formula & method & remark & EWF [eV] \\
\hline
largely disordered CuTi deposited on amorphous HfO$_2$ & ML-r2SCAN & a learned potential made the glass; this method failed a lab check & 3.7 \\
Ga$_3$Ru deposited on amorphous Al$_2$O$_3$, with 7 O/nm² at the interface & ML-r2SCAN & a learned potential made the glass; this method failed a lab check & 4.7 \\
ReSi deposited on amorphous HfO$_2$, with 7 O/nm² at the interface & ML-r2SCAN & a learned potential made the glass; this method failed a lab check & 4.3 \\
AuPt deposited on amorphous HfO$_2$ & ML-r2SCAN & a learned potential made the glass; this method failed a lab check & 5.1 \\
crystalline Cu$_3$Pd deposited on amorphous HfO$_2$ & ML-r2SCAN & a learned potential made the glass; this method failed a lab check & 4.6 \\
AuGa deposited on amorphous Al$_2$O$_3$ & ML-r2SCAN & a learned potential made the glass; this method failed a lab check & 4.2 \\
Ga$_3$Lu deposited on amorphous HfO$_2$ & ML-r2SCAN & a learned potential made the glass; this method failed a lab check & 3.5 \\
crystalline Al$_3$MoC$_4$ deposited on amorphous HfO$_2$ & ML-r2SCAN & a learned potential made the glass; this method failed a lab check & 3.6 \\
OsIn deposited on amorphous ZrO$_2$ & ML-r2SCAN & a learned potential made the glass; this method failed a lab check & 4.0 \\
Hf$_3$Pt deposited on amorphous ZrO$_2$, with 4.5 O/nm² at the interface & ML-r2SCAN & a learned potential made the glass; this method failed a lab check & 3.6 \\
Mo3Ag on amorphous ZrO2 & ML-r2SCAN & a learned potential made the glass; this method failed a lab check & 4.0 \\
BiLa deposited on amorphous HfSiO$_4$ & ML-r2SCAN & a learned potential made the glass; this method failed a lab check & 3.6 \\
crystalline TiZrN$_2$ deposited on amorphous HfSiO$_4$, with 7 O/nm² at the interface & ML-r2SCAN & a learned potential made the glass; this method failed a lab check & 5.2 \\
Fe$_3$Al deposited on amorphous HfO$_2$, with 2 O/nm² at the interface & ML-r2SCAN & a learned potential made the glass; this method failed a lab check & 4.1 \\
crystalline TiVN2 on amorphous Al2O3 & ML-r2SCAN & a learned potential made the glass; this method failed a lab check & 3.6 \\
crystalline NbC deposited on amorphous SiO$_2$ & ML-r2SCAN & a learned potential made the glass; this method failed a lab check & 4.1 \\